{"formula": "BaCuAl4", "sg": "F-43m", "case": "(211) surface", "xc": "ML-DFT-r2SCAN", "surface energy [J/m²]": 0.63}
{"formula": "LuIr2(100) contact to HfSe3(001)", "xc": "ML-r2SCAN+rVV10 with HSE06 band edges", "remark": "this method failed a lab check", "electron barrier [eV]": 0.04}
{"formula": "Sr9AlP3N12", "sg": "P63/m", "xc": "ML-DFT-r2SCAN", "electronic permittivity by r2SCAN": 4.60}
{"formula": "Mg3InN3", "sg": "Cmcm", "case": "(111) surface, from the bulk band edges", "xc": "ML-DFT-r2SCAN", "ionization potential [eV]": 3.99}
{"formula": "NiCu5Al6", "sg": "Cmmm", "case": "(001) surface", "xc": "ML-DFT-r2SCAN", "surface energy [J/m²]": 1.32}
{"formula": "LaAgMo2O8", "sg": "P-1", "xc": "ML-DFT-r2SCAN", "shear modulus [GPa]": 27.7}
{"formula": "SnIn3", "sg": "Pm-3m", "xc": "ML-DFT-r2SCAN", "resistivity at 300 K [μΩ cm]": 12.2}
{"formula": "Hf5Si3(10-10) with a CaS(100) overlayer", "xc": "ML-r2SCAN+rVV10", "remark": "this method failed a lab check", "work of separation [J/m²]": 1.57}
{"formula": "CdTe/In0.0625Al0.375Ga0.5625As on MgTe(110)", "xc": "ML-HSE06 with spin–orbit coupling", "remark": "this method failed a lab check", "hole barrier from the first layer into the second [eV]": -0.32}
{"formula": "ordered Ga0.5Al0.5As", "sg": "Pmc2_1", "case": "(100) surface, from the bulk band edges", "xc": "ML-DFT-HSE06", "ionization potential [eV]": 5.53}
{"formula": "Ni13Zr3B2", "sg": "P6/mmm", "xc": "ML-DFT-r2SCAN", "formation energy [eV per atom]": -0.42}
{"formula": "LaScO3/K0.5Na0.5Ta0.25Nb0.75O3, coherently strained to (001)-oriented KNbO3", "xc": "an ML model of a dielectric-dependent hybrid with spin–orbit coupling", "remark": "this method failed a lab check", "electron barrier from the first layer into the second [eV]": -3.07}
{"formula": "EuCsAsS3", "sg": "P2_1/c", "case": "(100) surface", "xc": "ML-r2SCAN+rVV10", "ionization potential [eV]": 1.91}
{"formula": "hexagonal Laves phase Cr2Nb", "xc": "ML-r2SCAN+rVV10", "formation energy [eV per atom]": 0.13}
{"formula": "Zn15BaSi16As24P8", "sg": "P1", "xc": "ML-DFT-r2SCAN", "estimated band gap [eV]": 1.26}
{"formula": "interface between CaAu5 and diamond(110)", "xc": "ML-DFT-r2SCAN", "interface energy [J/m²]": 4.36}
{"formula": "amorphous Ta2O5-ZnO-Nb2O5 (molar ratio 56.1:37.4:6.5)", "xc": "ML-r2SCAN+rVV10", "remark": "a learned potential made the glass", "formation energy [eV/atom]": -2.81}
{"formula": "Zn3Ga5Te2W10", "sg": "Fm-3m", "case": "W–Zn antisite pair, charge: 0", "xc": "ML-DFT-r2SCAN", "energy to exchange two nearby atoms [eV]": 1.59}
{"formula": "Zr2InN(0001) contact to InP(110)", "xc": "ML-r2SCAN+rVV10 with HSE06 band edges", "remark": "this method failed a lab check", "electron barrier [eV]": 0.20}
{"formula": "Zn4Li13N7", "sg": "R-3m", "case": "vanadium replacing lithium", "xc": "ML-DFT-HSE06", "remark": "further charges may be stable", "transition level above valence band (+1/0) [eV]": 1.97}
{"formula": "P-3m1 Ge2Sb2Te5(0001) on Fm-3m K2O(111)", "xc": "ML-r2SCAN+rVV10 with HSE06 band edges", "valence offset (film less substrate) [eV]": 0.30}
{"formula": "bromine pentafluoride", "sg": "Cmc2_1", "case": "(100) surface", "xc": "ML-DFT-r2SCAN", "surface energy [J/m²]": 0.04}
{"formula": "ordered SnTe0.5S1.5", "sg": "C2", "case": "temperature: 300", "xc": "ML-r2SCAN+rVV10", "mean lattice thermal conductivity with one isotope of each element at 300 K by the Boltzmann equation in r2SCAN [W/(m K)]": 2.39}
{"formula": "V3Zn2O8", "sg": "C2/m", "xc": "ML-r2SCAN+U", "bulk modulus [GPa]": 160}